Estimated by a model fitted to DFT

We ran ML-estimated HSE06 on a nearest-neighbor pair of a Cl_i interstitial and N in place of one Si atom in 4H-SiC and found that its defect-pair binding energy for N_Si(-1) + Cl_i(+1) → N_Si–Cl_i(0) is 3.05 eV.